# A fitted model's guesses for known or invented materials

In0.625Ga0.375P/Zn0.25Cd0.625Mg0.125S on AlAs0.8125Sb0.1875(001) was studied in ML-HSE06 + SOC (remark: this method failed a lab check), where its VBO (first layer relative to the second layer) equals 1.08 eV.
LiBr(110) [Fm-3m]/CaTiO3(010) [Pnma] was studied in ML-r2SCAN+rVV10 with HSE06 band edges, where its VBO (film relative to the substrate) equals 1.01 eV.
Nickel diffusing interstitially in Y2Ni3Si (R-3m) (path: the easiest) was studied in ML-r2SCAN on a learned potential's paths, where its migration energy ΔEm equals 0.38 eV.
Bi2Se3(0001) [R-3m]/C(111) [Fd-3m] was studied in ML-r2SCAN+rVV10 with HSE06 band edges, where its VBO (film relative to the substrate) equals 1.05 eV.
amorphous Zr59Y15Ba14Al12 oxide was studied in ML-r2SCAN+rVV10 (remark: a learned potential made the glass), where its energy of formation equals -3.61 eV atom⁻¹.
Within ML-r2SCAN+rVV10, amorphous Ag3S97 (at.%) (remark: a learned potential made the glass) is found to have an E-modulus of 11.8 GPa.
Within ML-r²SCAN, Au10Ir19B16 (I-43m) is found to have an elastic shear modulus of 57 GPa.
Sr2CePuH12 (C2/c) was studied in ML-r2SCAN+rVV10, where its estimated Eg equals 0.80 eV.
amorphous Ge41Se43Te16 was studied in ML-r2SCAN+rVV10 (remark: a learned potential made the glass), where its mass density ρm equals 4.76 g/cm^3.
Within ML-r²SCAN, YIrAs (100) (Cmcm) is found to have a specific surface energy of 1.32 J m-2.
Oxygen replacing bromine (O_Br) in RbLiZnBr4 (P2_1/m) was studied in ML-r2SCAN+rVV10 with HSE06 band edges (remark: further charges may be stable), where its (0/-) CTL above the VBM equals 1.71 eV.
Li3BiTe3 (R-3) was studied in ML-r2SCAN+rVV10 (remark: without LO-TO splitting), where its highest-frequency Γ mode without LO–TO splitting equals 323 cm-1.
Hf3BeB5 (Imma) was studied in ML-r²SCAN, where its ρ(300 K) equals 10.1 μΩ cm.
Within ML-r2SCAN with hybrid band edges, amorphous Ga0.7Sc0.3O1.5 on monolayer WS2 (remark: a learned potential made the glass; this method failed a lab check) is found to have a CBO (insulator relative to the semiconductor) of 0.63 eV.
Within ML-r²SCAN, amorphous (SiO2)0.69(SrO)0.31 (remark: a learned potential made the glass) is found to have a ΔEf of -3.06 eV atom⁻¹.
Ca2Bi2O5 (100) (P-1) (from the bulk band edges) was studied in ML-r²SCAN, where its VBM depth below vacuum equals 4.81 eV.
Within ML-r2SCAN+rVV10, the NiAl(110)/LaGaO3(120) (orthorhombic perovskite structure) interface (remark: this method failed a lab check) is found to have a work of interfacial separation per unit area of 1.34 J m-2.
Within ML-r²SCAN, amorphous (SiO2)0.734(B2O3)0.152(Al2O3)0.114 (remark: a learned potential made the glass) is found to have a DC dielectric constant of 4.11.
The (110) surface of Sc4N3H (Pm-3m) was studied in ML-r²SCAN, where its work function Φ equals 2.47 eV.
Ta8GaSe4S3 (P2/c) was studied in ML-r²SCAN, where its ωp equals 2.24 eV.
Within ML-r2SCAN+rVV10 with HSE06 band edges, a vacancy on the potassium sublattice (V_K) in KTbO2 (P6_3/mmc) (remark: further charges may be stable; 4f levels left out) is found to have a (+/0) CTL above the VBM of 0.54 eV.
Within ML-r²SCAN, HfGaTe (Pca21) is found to have an estimated Eg of 0.00 eV.
MoS2(0001) [P6_3/mmc] covered by NiS(11-20) [R3m], lattice match 2 was studied in ML-r2SCAN+rVV10 with HSE06 band edges (remark: this method failed a lab check), where its n-type Schottky barrier height equals 0.97 eV.
the Cu(111)/Hf-terminated SrHfO3(101) (orthorhombic perovskite structure) interface was studied in ML-r2SCAN+rVV10 (remark: this method failed a lab check), where its work of interfacial separation per unit area equals 1.23 J m-2.